README: all listed values are machine-learned estimates of what the stated method would give and should not be cited as calculations or measurements. Some random noise has been added.

The pairing energy for neutral defects (positive = bound) that ML-predicted HSE assigns to the (Au_Zn + Y_Zn) complex in zinc-blende ZnS (F4̄3m) is 3.3 eV.
The E_bind (neutral defects, isolated defects minus complex) for a P_N-N_i pair in h-BN, according to ML-predicted HSE, is 3.4 eV.
Within the ML-predicted HSE approximation, the binding energy of the complex (energy cost of separating the pair) for neutral defects for the complex formed by Na at an interstitial site and In incorporated on the W sublattice in 2H-WSe2 (P6_3/mmc) takes the value about 1.0 eV.
Here the neutral-state binding energy for one Cr atom adsorbed on the sheet directly beside an extra Fe atom on the monolayer in 1L MoSe2 is given by ML-predicted HSE as about 1.8 eV.
ML-predicted HSE predicts the pair binding energy (positive if bound) for neutral pair from neutral constituents for the arsenic-sulfur pair (As_Zn–Sᵢ) in ZnGaInO₄ (P2/m, an ordered alloy) to be about 2.51 eV.
Note on an Ag–Ga defect pair (Ag_{Hf}–Ga_{Zr}) in ZrHfO4 (#7, an ordered alloy): Eb (energy cost of separating the pair) for neutral pair from neutral constituents with ML-predicted HSE is about 0.3 eV.
Result for the Na_i-Ta_i associate in BN (F-43m), ML-predicted HSE level, binding energy for neutral defects (> 0 is attractive): about 3.7 eV.
The ML-predicted HSE data give the binding energy of the complex for neutral pair from neutral constituents (> 0 is attractive) for the B vacancy adjacent to a Pd-for-B substitution in cubic BAs (F-43m) as about 3.1 eV.
